Estimates, from a fitted model

Each compound, then its ML-estimated band gap E_g [eV]
Ti3In2ZnS10, 1.11
FeP0.8Sb0.2Se3, 1.04
Al3As2CuTe2, 1.69
ZnEr2S4 (Fd-3m), 2.55
Yb2HgS4, 2.12
P6SiSn2Zn3, 1.89
LiMnP, 1.11
Ga3Ag3Bi4Se8O28, 3.42
CsSn0.2Ge0.8Br3, 2.33
ScCu2.88Co0.12O3, 2.28
Sr2Ni0.71Zn0.29TeO6, 3.84
BaCeS3Tl, 2.12
Cl6Cs2KPr, 6.41
Ba0.72Sr0.28Ta2O6, 3.76
KV1.94Fe0.06I3O13, 2.03
Cu3.4Li0.6Ga3AlSe8, 1.89
FeI1.02Br0.98, 4.44
Au0.0766Cu0.6894Ag0.257In1.008Te1.969, 0.92
CsP2, 1.96
ClO2SbSr, 3.60
Cu6Ge3Hg2S8Se3, 1.31
monoclinic C2CdN2O2 (C2/m), 4.75
AgLaSe4Si, 2.45
Bi3HgSe6Tl, 0.58